Estimates from a network trained on simulations for possibly hypothetical materials (not simulated directly)

| Formula | Symmetry | Functional | Volumetric mass density [g/cm^3] |
|---|---|---|---|
| C13H9Cl5O5Ba | C2/c | ML-r2SCAN+rVV10 | 2.22 |
| CoGa₂IrS₈ | #65 | ML-r2SCAN+U | 5.20 |
| Ga₂N | #119 | ML-r2SCAN meta-GGA | 5.93 |
| CaMn₂Ga₄CoSnPo₄ | #119 | ML-r2SCAN meta-GGA | 7.12 |
| RhGa3 | R-3m | ML-r2SCAN meta-GGA | 7.69 |
| Ag₂Au₂TiS₄ | #132 | ML-r2SCAN+rVV10 | 6.41 |
| La13Au3 | Amm2 | ML-r2SCAN meta-GGA | 7.38 |
| LiNi₇C₃₂O₃₂ | #146 | ML-r2SCAN+rVV10 | 2.04 |
| CaGe₂Sn₂ | #139 | ML-r2SCAN meta-GGA | 5.39 |
| Sn2GeSe3 | Pm | ML-r2SCAN+rVV10 | 5.78 |
| La₆Zn₂In | #71 | ML-r2SCAN meta-GGA | 6.25 |
| LiFe4N4 | I4/m | ML-r2SCAN meta-GGA | 4.90 |